# Machine-learning estimates for materials that may not exist (not calculations)

ML-r²SCAN run on Al3 La1 Ni1 [P63/mmc] finished: predicted bandgap energy = 0.0 eV
ML-r²SCAN run on InAlP2(110)/RuSb interface finished: γ_int = 0.6 J/m2
ML-r2SCAN+rVV10 with HSE06 band edges run on P6/mmm TiB2(10-12)/R-3m Ca2AsI(0001) Schottky contact (remark: this method failed a lab check) finished: ΦBn = 0.9 eV
ML-r2SCAN+rVV10, quasi-harmonic to first order run on La3 Mg2 S8 Sc1 [R-3m] finished: r2SCAN-calculated average linear thermal expansivity at T = 300 K = 6 10⁻⁶/K
ML-r²SCAN run on amorphous SiO2/HfO2 with a mixed-oxide dipole layer (50% La, 50% Sn) (remark: a learned potential made the glass; this method failed a lab check; the HfO2 is largely crystalline) finished: ΔVth = -0.37 V
an ML model of a dielectric-dependent hybrid with spin–orbit coupling run on NaTa0.25Sb0.75O3–NaTa0.25Nb0.75O3 heterointerface, coherently strained to (001)-oriented SrTiO3 (remark: this method failed a lab check) finished: hole barrier from NaTa0.25Sb0.75O3 into NaTa0.25Nb0.75O3 = -0.5 eV
ML-r2SCAN+rVV10 with HSE06 band edges run on Fm-3m Au(100)/Fddd Ag2SO4(001) Schottky contact (remark: this method failed a lab check) finished: ΦBn = 1.7 eV
ML-r²SCAN run on zirconium [P63/mmc], Ta at infinite dilution finished: impurity solution energy relative to its pure element = 0.7 eV
ML-r²SCAN run on NiAg [I4/mmm], (001) surface finished: electron work function = 4.2 eV
ML-r²SCAN run on Al2 Mo1 O6 [Pbcn] finished: shear modulus μ = 119 GPa
ML-r²SCAN run on crystalline Sr–Al2O3 interface, interfacial oxygen 7 nm⁻² (remark: a learned potential made the glass; this method failed a lab check) finished: effective work function = 3.2 eV
ML-r²SCAN run on I4 Na1 O12 Y1 [Cc] finished: κL (avg., isotopically pure, 300 K, r2SCAN-BTE) = 1.0 W/m·K
ML-r²SCAN run on amorphous SiO2/HfO2 with an oxide layer of 75% Bi and 25% P (remark: a learned potential made the glass; this method failed a lab check; the HfO2 is largely crystalline) finished: ΔVth = -0.71 V
ML-DD-RSH-CAM run on Se3 Sn1 Zr1 [Pnma], Se-on-Sn antisite (Se_Sn) (remark: further charges may be stable) finished: ε(+/0) − Ev = 0.2 eV
ML-HSE06 with spin–orbit coupling run on AlAsP (81.25% P)–AlP heterointerface, coherently strained to (001)-oriented In0.3125Ga0.6875As (remark: this method failed a lab check) finished: electron barrier from AlAs0.1875P0.8125 into AlP = 0.0 eV
ML-r2SCAN+rVV10 run on Ce8Co3IrSe4 [R-3m], Co and Ir on each other's sites, charge: 0 finished: energy required to interchange two atoms on nearby lattice sites = 0.0 eV